Estimates, from a fitted model

For each compound: ML-estimated volume per atom [Å^3]; ML-estimated bulk modulus B [GPa]; ML-estimated formation enthalpy [eV/at.]
Ca4CdRu = 29.6 37.6 -0.18
Rb2PdF4 = 20.0 27.0 -2.42
CoNi2B2 = 8.44 246 -0.29
Ba2CaAs4H6O16 = 12.46 47.3 -1.89
VSb2Se5 = 25.1 30.0 -0.41
Ho2MgSi2 = 21.2 83 -0.76
KGaAs2 = 26.9 31.0 -0.48
ScAsSe = 19.66 89 -1.36
ZnBi0.06Sb0.94 = 24.8 55 -0.08
CuGe16N4Cl20O6 = 23.7 16.3 -0.96
K3GeO4F3 = 15.43 35.4 -1.97
Rb2AsO3F [Pnma] = 18.94 29.0 -2.12
Mn2CoV2H8O12 = 9.85 62 -1.62
HfTe3S8 = 25.6 21.1 -0.40
CsTa3S8 = 25.2 27.0 -1.16
NdV2PrO8 = 14.43 110 -3.13
Li3Sc2P3O12 = 11.46 83 -3.04
Y3Se5O14F = 15.46 40.7 -2.09
Gd3O4Se3Ta = 17.96 89 -2.87
Ba3AlCO3F7 = 14.96 59 -3.58
FeB3H7O2 = 8.39 24.4 -0.65
Dy4Mn4Sn7 = 22.0 71 -0.52
Rb3Be2AgF8 [P-3m1] = 15.91 32.5 -3.02
BrH16Sn3C6P2O10 = 11.61 16.2 -0.81
Ca2VFO4 = 13.50 76 -3.26
NiH6AuC5N3O [P21/c] = 12.03 15.4 -0.05
Al1.1V0.9Fe2 = 11.88 205 -0.32
ZrCu2 [Fd-3m] = 15.19 125 -0.18
Hg2Co2SF6 = 14.63 67 -1.69
ErTi2Co4 = 14.26 149 -0.34
CsH6SiC3OF5 = 12.55 11.6 -1.50
NdSc4Ga3O12 = 11.61 183 -3.30